LaRh$_2$Zn$_9$ [I4$_1$/amd] | ML-DFT (r2SCAN) | formation energy: -0.41 eV/atom
Si–Al–O glass (18.2 at.% Si, 18.2 at.% Al and 63.6 at.% O) | ML-r2SCAN+rVV10 (remark: a learned potential made the glass) | mass density ρ$_m$: 2.58 g/cc
Al–Y–O–N glass (30.2 at.% Al, 13.6 at.% Y, 37.1 at.% O and 19.1 at.% N) | ML-r2SCAN+rVV10 (remark: a learned potential made the glass) | formation energy per atom: -2.72 eV/atom
Li$_2$WIn$_8$ (001) surface [P4/mmm] | ML-DFT (r2SCAN) | work function: 3.80 eV
AgCu$_2$AsTe$_4$ (103) surface [I-4] | ML-DFT (r2SCAN) | E$_{surf}$: 0.30 J m-2
Ca$_5$Sn$_2$P$_6$ [Pbam], temperature: 300 | ML-DFT (r2SCAN) | mean κ$_{lat}$ at 300 K with no phonon–isotope scattering (r2SCAN phonon BTE): 2.26 W/m-K
ordered Cs$_{0.5}$K$_{0.5}$MgAs [P4mm] | ML-hybrid DFT (HSE06) | electronic dielectric constant: 6.09
Sr6Y3Hf2Fe3S20 [P-1], Sr and Y on each other's sites, charge: 0 | ML-r2SCAN+rVV10 | antisite pair formation energy (nearby sites): 0.72 eV